Machine-learning estimates, not calculations

{"formula": "HfO2", "sg": "Pca21", "case": "Ta on Hf's site next to interstitial C", "xc": "ML-HSE06", "binding energy (positive if they attract) (Fermi level at mid-gap) [eV]": 0.1}